Surrogate-model predictions

estimated r²SCAN+rVV10 predicts that Pnnm CuSe2(001) on I4/mcm Zr2Ni(101) has a work of separation (WoS) of 4.08 J/m^2.
estimated r²SCAN+rVV10 gives Rh(111) on top of CaZrO3(001) (remark: this method failed a lab check: a work of adhesion's change between two substrates) an interfacial cleavage energy of 1.58 J/m^2.
estimated r²SCAN+rVV10 gives Pnma Ni2Si(101) on Immm RbO(011) (remark: this method failed a lab check: work of separation) a work of separation (WoS) of 0.67 J/m^2.
estimated r²SCAN+rVV10 predicts that tetragonal Ti2N(210) with an anti-ThCr2Si2-type Gd2BiO2(103) overlayer has a work of separation (WoS) of 2.72 J/m^2.
estimated r²SCAN+rVV10 predicts that trigonal TiSe2(0001) with a cubic HoTe(100) overlayer has a work of separation (WoS) of 0.91 J/m^2.
estimated r²SCAN+rVV10 predicts that B1 NaI(100) with a tetragonal Mo5Si3(100) overlayer (remark: this method failed a lab check: work of separation) has a work of separation (WoS) of 0.74 J/m^2.
estimated r²SCAN+rVV10 gives monoclinic GdNbO4(110) with a cubic KBr(100) overlayer a work of separation (WoS) of 0.58 J/m^2.
estimated r²SCAN+rVV10 predicts that cubic TiCoSb(110) with a monoclinic Pb2O3(10-1) overlayer has a work of separation (WoS) of 3.68 J/m^2.
estimated r²SCAN+rVV10 predicts that cubic InAs(110) with a tetragonal AgInSe2(110) overlayer has a work of separation (WoS) of 1.08 J/m^2.
estimated r²SCAN+rVV10 gives P42/mnm IrO2(110) on Pnma Ru2Si(010) a work of separation (WoS) of 2.92 J/m^2.
estimated r²SCAN+rVV10 gives antiperovskite Ti3InN(100) with a C49 ZrSi2(010) overlayer a work of separation (WoS) of 3.92 J/m^2.
estimated r²SCAN+rVV10 gives NaCl-type NdS(100) with a cubic ScAl3(100) overlayer a work of separation (WoS) of 1.75 J/m^2.
estimated r²SCAN+rVV10 predicts that Na(110) on top of Mo2C(101) (remark: this method has passed no lab check, and failed one on pairs that react) has an interfacial cleavage energy of 1.42 J/m^2.
estimated r²SCAN+rVV10 gives I-43m Li3NbO4(110) on Pm-3m CsBr(110) a work of separation (WoS) of 0.46 J/m^2.
estimated r²SCAN+rVV10 gives Pnma IrSi(101) on Im-3m Na(100) a work of separation (WoS) of 1.53 J/m^2.
estimated r²SCAN+rVV10 predicts that orthorhombic Si2N2O(100) with a tetragonal Mo5Si3(101) overlayer (remark: this method failed a lab check: work of separation) has a work of separation (WoS) of 3.06 J/m^2.
estimated r²SCAN+rVV10 predicts that rock-salt LiF(100) with a half-Heusler VFeSb(100) overlayer has a work of separation (WoS) of 0.51 J/m^2.
estimated r²SCAN+rVV10 gives trigonal Ta2C(01-11) with a tetragonal NbPd3(112) overlayer a work of separation (WoS) of 3.89 J/m^2.
estimated r²SCAN+rVV10 gives Pm-3m HoTl(100) on F-43m InAs(110) (remark: this method failed a lab check: work of separation) a work of separation (WoS) of 1.99 J/m^2.
estimated r²SCAN+rVV10 gives chalcopyrite MgGeP2(001) with a cubic NaCl(100) overlayer a work of separation (WoS) of 0.45 J/m^2.
estimated r²SCAN+rVV10 predicts that Fm-3m AcH2(110) on I-4 Zr3Te(110) has a work of separation (WoS) of 1.95 J/m^2.
estimated r²SCAN+rVV10 predicts that Ga(010) on top of ZnGa2O4(001) (remark: this method failed a lab check: a work of adhesion's change between two substrates) has an interfacial cleavage energy of 1.34 J/m^2.
estimated r²SCAN+rVV10 predicts that rhombohedral Ba2BiSbO6(10-14) with a tetragonal BaHfN2(001) overlayer has a work of separation (WoS) of 0.69 J/m^2.
estimated r²SCAN+rVV10 predicts that rock-salt LiF(100) with a L21 Co2MnAl(100) overlayer (remark: this method failed a lab check: work of separation) has a work of separation (WoS) of 0.69 J/m^2.
estimated r²SCAN+rVV10 predicts that Pnnm CuSe2(010) on P63/mmc CuS(0001) has a work of separation (WoS) of 0.85 J/m^2.
estimated r²SCAN+rVV10 predicts that orthorhombic YGe(001) with a fcc Pd(111) overlayer has a work of separation (WoS) of 3.48 J/m^2.
estimated r²SCAN+rVV10 gives monoclinic HfTe3(001) with a η′-Cu6Sn5(100) overlayer a work of separation (WoS) of 0.74 J/m^2.
estimated r²SCAN+rVV10 gives tetragonal MgH2(100) with a cubic Bi2Sn2O7(110) overlayer a work of separation (WoS) of 0.83 J/m^2.
estimated r²SCAN+rVV10 predicts that P63/mmc GaSe(0001) on Fm-3m NaF(100) has a work of separation (WoS) of 0.24 J/m^2.
estimated r²SCAN+rVV10 predicts that orthorhombic CuTe(001) with a hexagonal MoC(11-20) overlayer has a work of separation (WoS) of 1.26 J/m^2.
estimated r²SCAN+rVV10 gives hexagonal Nb5N6(10-10) with a tetragonal MoSi2(001) overlayer a work of separation (WoS) of 3.24 J/m^2.
estimated r²SCAN+rVV10 gives β-Mo2N(100) with a MoSi2-type TaNi2(110) overlayer a work of separation (WoS) of 4.18 J/m^2.